Estimates, from a fitted model

Columns: ML-estimated energy gap [electron volts]; ML-estimated bulk modulus [GPa]; ML-estimated formation enthalpy [eV/atom]
As₀.₄₇Tb₀.₅₃SI: 2.08 21.1 -1.1
Zn₃Rb₂S₃O₁₀: 5.53 34.0 -1.8
KLaSb₀.₀₆S₁.₉₄: 3.10 40.9 -2.1
orthorhombic CdAg₂GeSe₄: 1.44 49.7 -0.35
Ag₀.₁₃In₀.₈₇Sn₂Se₄: 0.89 33.3 -0.46
Na₄MgSn₂Se₆: 1.98 28.8 -1.0
RbErZnTe3: 1.76 22.6 -1.2
Ba₀.₉₉La₀.₀₁TiO₃: 3.24 123 -3.5
Cd₀.₈₂Hg₀.₁₈Se (F-43m): 0.99 51 -0.62
GaIn₂N₃: 1.47 146 -0.28
KNaO: 3.37 40.5 -1.4
SbInSe₃: 1.24 33.5 -0.41
InSiTe (R-3m): 1.20 32.9 -0.28
WCs₂Br₂Cl₄: 1.61 13.2 -1.6
Li0.5Ag0.5MoS2: 1.13 75 -0.9
HgSmKO₃: 3.42 69 -2.2
Y₀.₉₅Sr₀.₀₅VO₄: 3.72 130 -3.2
PdSeO: 1.08 56 -0.46
AgErS₂ (P2₁2₁2₁): 2.41 64 -1.5
ZnCd3(SeCl2)2: 2.85 33.5 -1.1
Na₂FeSe₂O₆: 2.75 54 -1.5
RhGdO₃: 1.74 191 -2.5
Ca₃BAs₃: 1.37 45.2 -0.9
Ge₃Fe₂O₉: 2.86 104 -1.8
Ge₀.₁SPb₀.₉: 0.84 42.8 -0.48
ZnGeO₃ (zinc metagermanate) (Pmma): 4.52 87 -1.9
PbBi₃LiS₆: 0.79 44.3 -0.51
Ga₃₂Ti₆S₂₁: 1.08 60 -0.75
In2S5: 2.18 27.4 -0.51
InO₂ (C2/c): 3.00 185 -1.5
Sn₀.₂Ge₀.₈S: 1.45 36.1 -0.39
Zn₃SiS₅: 3.70 59 -1.0